# Learned estimates of DFT results for possibly hypothetical materials (not first-principles results)

## Sn₂AuPd₃Ca₂ [P3m1, No. 156]
ML-DFT (r2SCAN) results
reflectance at 633 nm: 62.0 %

## La6Sb3Te2Se [C2/m]
ML-r2SCAN+rVV10 results
reflectance at 633 nm: 28.3 %

## ZnMn₈Ba₂Si [I4₁/a, No. 88]
ML-DFT (r2SCAN) results
reflectance at 633 nm: 50.5 %

## In₆Co [P4/mmm, No. 123]
ML-DFT (r2SCAN) results
reflectance at 633 nm: 75.3 %

## In₂AsSe [P4/mmm, No. 123]
ML-DFT (r2SCAN) results
reflectance at 633 nm: 37.3 %

## Ga₂Ag₂La [P4/nmm, No. 129]
ML-DFT (r2SCAN) results
reflectance at 633 nm: 61.4 %

## RuMnNbGe [F4̄3m, No. 216]
ML-DFT (r2SCAN) results
reflectance at 633 nm: 57.8 %

## SiTaTe₄ [C2/m, No. 12]
ML-r2SCAN+rVV10 results
reflectance at 633 nm: 37.4 %

## Ag₁₅Ga₄Zn₂Ba₁₅ [R3̄m, No. 166]
ML-DFT (r2SCAN) results
reflectance at 633 nm: 54.8 %

## Sr₁₈CrSbPd₇Pt₃ [I4̄2m, No. 121]
ML-DFT (r2SCAN) results
reflectance at 633 nm: 50.7 %

## Rh₂Y₃CaSi₆ [P6/mmm, No. 191]
ML-DFT (r2SCAN) results
reflectance at 633 nm: 47.9 %

## Mg₂Sc₂N₃ [C2/m, No. 12]
ML-DFT (r2SCAN) results
reflectance at 633 nm: 20.2 %